Within ML-r2SCAN meta-GGA, Ca3Ni7Ga4 in C2/m, No. 12 is found to have a free-carrier plasma frequency of 3.18 eV.
Within ML-r2SCAN meta-GGA, Pd6Ag3Ge in P2_1/m, No. 11 is found to have a free-carrier plasma frequency of 4.09 eV.